ML-DFT-r2SCAN gives K2SnTe2 (Ibam) an E_form of -0.88 eV per atom.
ML-DFT-r2SCAN gives neutral V_{N} in tetragonal Mg5Sr2As3N2 (I4/mmm) (N-rich) an E_form of 0.74 eV.